Al3ReTi2 (space group #194) was studied in ML-DFT-r2SCAN, where its predicted VBM–CBM gap equals 0.00 eV. Within ML-r²SCAN with HSE06 band edges, the copper vacancy in stannite CuInSe4Zn2 (under the most favorable growth conditions for the defect) (remark: further charges may be stable) is found to have a defect formation energy with E_F halfway between the VBM and CBM of 0.11 eV. Within ML-r²SCAN+rVV10, amorphous Ba5P6Se55In34 (remark: a learned potential made the glass) is found to have a mass per unit volume of 5.32 g/cm3. The (11-22) surface of AgS5Sr3 (space group #193) was studied in ML-DFT-r2SCAN, where its surface energy γ equals 0.49 J/m^2. Within ML-r²SCAN+U+rVV10, the (0001) surface of GeMnNi2O7Tl (space group #147) is found to have an ionization potential (IP) of 5.48 eV. crystalline Hf3TaN4 on an Al2O3 substrate was studied in ML-DFT-r2SCAN (remark: a learned potential made the glass), where its unrelaxed W_sep equals 0.98 J/m^2. Within ML-DFT-r2SCAN, the (20-1) surface of AgAl2AsO6 (space group #15) is found to have an ionization potential (IP) of 6.56 eV. Within ML-DFT-r2SCAN, (Ba,P)O_x-inserted amorphous SiO2/HfO2 (inserted cations: 50% Ba, 50% P) (remark: a learned potential made the glass; this method failed a lab check; the HfO2 is largely crystalline) is found to have a threshold voltage shift of -0.846 V. Re8RuOs (space group Pm) was studied in ML-DFT-r2SCAN, where its plasma frequency equals 5.93 eV. AlP2Y2 (space group #71) was studied in ML-DFT-r2SCAN, where its bulk resistivity at room temperature equals 25.6 uOhm cm. CrO7P2Zn (space group #2) was studied in ML-r²SCAN+U and HSE06, where its static dielectric constant ε_0 equals 8.2. 1L BiOBr supported on Td-WTe2 was studied in ML-r²SCAN+rVV10 with HSE06 band edges (remark: this method failed a lab check), where its n-SBH equals -0.16 eV. Cl7NaTl2 (space group #65) was studied in ML-DFT-r2SCAN, where its predicted VBM–CBM gap equals 1.65 eV. Within ML-DFT-r2SCAN, the (001) surface of Ca2HgSi2O7 (space group P-421m) is found to have a surface energy γ of 0.93 J/m^2. Al2CuO4 (space group #141) was studied in ML-DFT-HSE06, where its high-frequency dielectric constant equals 3.61. Within ML-DFT-r2SCAN, InNi7Pd7Ru4Ta7Ti12 (space group #99) is found to have a plasma frequency of 2.87 eV. ZnTe(110) covered by Zr3Ir was studied in ML-r²SCAN with HSE06 band edges (remark: this method failed a lab check), where its n-SBH equals 0.84 eV. Fddd SrN6(011) on F-43m InP(110) was studied in ML-r²SCAN+rVV10 (remark: this method failed a lab check), where its work of separation W_sep equals 0.50 J/m^2. Within ML-r²SCAN+rVV10, La5N8Y3 (space group #166) is found to have an E_form of -1.69 eV/atom. Within ML-DFT-HSE06, the (012) surface of BaNb2O6 (space group #14) (from the bulk band edges) is found to have an ionization potential (IP) of 7.27 eV. the junction between Bi0.5La0.5ScO3 and Ba0.5Sr0.5Hf0.25Ti0.75O3 (substrate: BaGeO3(001)) was studied in an ML model of a dielectric-dependent hybrid with spin–orbit coupling (remark: this method failed a lab check), where its conduction band discontinuity ΔE_c (positive if higher in Ba0.5Sr0.5Hf0.25Ti0.75O3) equals -1.19 eV. Nb7CoCuRh8 (space group Pc) was studied in ML-r²SCAN, quasi-harmonic to first order, where its average linear CTE at 300 K (r2SCAN) equals 8.0 ppm/K. Within ML-r²SCAN with HSE06 band edges, arsenic replacing antimony in half-Heusler NiSbY (under the most favorable growth conditions for the defect) (remark: further charges may be stable) is found to have a defect formation energy with E_F halfway between the VBM and CBM of 0.38 eV. BHHgS (space group #160) was studied in ML-r²SCAN+rVV10, where its effective mass (holes) equals 0.36 m_e. PtTe6In (space group P-421m) was studied in ML-DFT-r2SCAN, where its E_form equals -0.20 eV/atom. Ba2GaPt (space group #38) was studied in ML-DFT-r2SCAN, where its bulk resistivity at room temperature equals 93 uOhm cm. Within ML-r²SCAN with HSE06 band edges, a substitutional chromium dopant in Ge (space group #227) (under the most favorable growth conditions for the defect) (remark: further charges may be stable) is found to have a defect formation energy with E_F halfway between the VBM and CBM of 2.10 eV. B on V's site in Sr2BiV3O11 (space group P-1) was studied in ML-r²SCAN with HSE06 band edges (remark: further charges may be stable), where its (0/+) donor level above the valence band equals 1.06 eV. Be3Hf3Nb2O14 (space group #4) was studied in ML-r²SCANh (remark: without LO-TO splitting), where its highest Γ-point phonon frequency equals 967 cm-1. MgGeSb2 (space group I-42d) was studied in ML-DFT-r2SCAN, where its direction-averaged phonon thermal conductivity of the isotopically pure crystal at 300 K from the Boltzmann transport equation with r2SCAN equals 8.8 W/m·K. Within ML-DFT-r2SCAN, N4Si3 (space group #148) is found to have a r2SCAN electronic dielectric constant of 4.07. The (201) surface of PrCo2In (space group Pmma) was studied in ML-DFT-r2SCAN, where its surface energy γ equals 1.17 J/m^2.